Surrogate-model predictions

According to ML-r2SCAN+rVV10, monoclinic SnNb2O6(001) with an orthorhombic FeP2(001) overlayer has a work of separation of 1.38 J/m^2. According to ML-r2SCAN+rVV10, cubic VTc(100) with an orthorhombic FeAl6(100) overlayer has a work of separation of 5.12 J/m^2. According to ML-r2SCAN+rVV10, cubic CuAu3(110) with a cubic YPt2(100) overlayer has a work of separation of 3.32 J/m^2. According to ML-r2SCAN+rVV10, tetragonal La2Pd2O5(100) with an orthorhombic PdGe(111) overlayer (remark: this method failed a lab check: work of separation) has a work of separation of 1.34 J/m^2.